Machine-learning estimates, not calculations

According to ML-predicted r2SCAN+rVV10, F-43m ZnTe(110) on Fm-3m KBr(100) has a work per unit area to separate the interface into two free surfaces of 0.16 J m-2.
According to ML-predicted r2SCAN+rVV10, orthorhombic BaCu₂Se₂ (001) deposited on SiO₂ (101) (P4₁2₁2) has a work per unit area to separate the interface into two free surfaces of 1.92 J m-2.
According to ML-predicted r2SCAN+rVV10, orthorhombic NiGe (001) deposited on hexagonal Ru (101̄0) has a work per unit area to separate the interface into two free surfaces of 3.69 J m-2.
According to ML-predicted r2SCAN+rVV10, cubic ZnSe (110) deposited on rock-salt LuN (100) has a work per unit area to separate the interface into two free surfaces of 0.53 J m-2.
According to ML-predicted r2SCAN+rVV10, I-4 Cu2ZnSnS4(100) on Pnma MoO3(100) has a work per unit area to separate the interface into two free surfaces of 0.29 J m-2.
According to ML-predicted r2SCAN+rVV10, A15 Nb₃Au (110) deposited on Cu3Au-type PaIr₃ (110) has a work per unit area to separate the interface into two free surfaces of 5.98 J m-2.
According to ML-predicted r2SCAN+rVV10, Pm-3m ScPd3(100) on I4/mcm Ta2B(101) has a work per unit area to separate the interface into two free surfaces of 4.21 J m-2.
At the ML-predicted r2SCAN+rVV10 level, cubic Rb₂TeCl₆ (111) deposited on InSe (0001) (P6₃/mmc) shows a work per unit area to separate the interface into two free surfaces of 0.21 J m-2.